ML estimates for possibly hypothetical materials.

[ML-r2SCAN+rVV10] amorphous La0.54Al0.25Si0.21O1.6 (remark: a learned potential made the glass): Young's modulus E = 84 GPa
[ML-r2SCAN+rVV10] amorphous Ge40Sb34Te26 (remark: a learned potential made the glass): Young's modulus E = 36.4 GPa
[ML-r2SCAN] amorphous P-Nb (10 at.% Nb, balance P) (remark: a learned potential made the glass; the modulus is about 15% above a fully relaxed glass's): Young's modulus E = 59 GPa
[ML-r2SCAN+rVV10] amorphous SnGaInOx (Sn:Ga:In = 58:26:16) (remark: a learned potential made the glass): Young's modulus E = 127 GPa
[ML-r2SCAN+rVV10] amorphous Nb0.55Ta0.33Si0.12O2.44 (remark: a learned potential made the glass): Young's modulus E = 71 GPa
[ML-r2SCAN+rVV10] amorphous S0.54P0.28Te0.11As0.07 (remark: a learned potential made the glass): Young's modulus E = 14.8 GPa
[ML-r2SCAN+rVV10] amorphous Al0.8Si0.11Te0.05Ba0.04O1.56 (remark: a learned potential made the glass): Young's modulus E = 128 GPa
[ML-r2SCAN+rVV10] amorphous Ta0.96Ga0.04O2.46 (remark: a learned potential made the glass): Young's modulus E = 90 GPa
[ML-r2SCAN+rVV10] amorphous Sc42Hf41La17 oxide (remark: a learned potential made the glass): Young's modulus E = 127 GPa
[ML-r2SCAN+rVV10] amorphous Sc0.38Ti0.35Ba0.27O1.54 (remark: a learned potential made the glass): Young's modulus E = 83 GPa
[ML-r2SCAN+rVV10] amorphous Ta56Pb21Ti14Bi9 oxide (remark: a learned potential made the glass): Young's modulus E = 68 GPa
[ML-r2SCAN+rVV10] amorphous lutetium silicon lanthanum zirconium oxynitride (Lu0.42Si0.29La0.22Zr0.07O1.222N0.305) (remark: a learned potential made the glass): Young's modulus E = 103 GPa